Machine-learning estimates, not calculations

crystal  method  remark  work of separation [J/m²]
K(100) on a Pt(111) substrate  ML-estimated r2SCAN+rVV10  -  1.91
BaAg$_5$(11$\bar{2}$1) on a ScS(100) substrate  ML-estimated r2SCAN+rVV10  -  0.88
Ta$_2$GaC(0001) on a Nb$_3$Au(100) substrate  ML-estimated r2SCAN+rVV10  -  4.99
Ag$_3$Sn(001) on a RbDyS$_2$(10$\bar{1}$1) substrate  ML-estimated r2SCAN+rVV10  this method failed a lab check: work of separation  0.64
Er(0001) on a TbZn(110) substrate  ML-estimated r2SCAN+rVV10  -  2.37
PdHg(101) on a Tm(0001) substrate  ML-estimated r2SCAN+rVV10  -  3.17
TiB$_2$(0001) on a BeO(10$\bar{1}$0) substrate  ML-estimated r2SCAN+rVV10  this method failed a lab check: work of separation  1.98
TiTe$_2$(0001) on a tetragonal MoO$_2$(101) substrate  ML-estimated r2SCAN+rVV10  -  0.69